# Predictions of a model fitted to DFT for known or invented materials

| Compound | Symmetry | Theory | Remark | Largest site-resolved magnetic moment [Bohr magnetons] |
|---|---|---|---|---|
| CoNd2O6 | P21/c | ML-HSE06 | 4f moments left out | 1.7 |
| SrCoGa | Pnma | ML-r2SCAN | - | 1.7 |
| Y8IrGe7O28 | Cm | ML-r²SCAN0 | - | 0.6 |
| MgScMn3V | C2 | ML-r2SCAN | - | 3.6 |
| ZrMn2C2 | R-3m | ML-r2SCAN | - | 2.4 |
| GdPaZr6O16 | I-4m2 | ML-r2SCAN | - | 7 |
| Ga5Fe3O12 | P21/m | ML-r²SCAN+U | - | 4 |
| La2IrO5 | P4/ncc | ML-r2SCAN | - | 0.6 |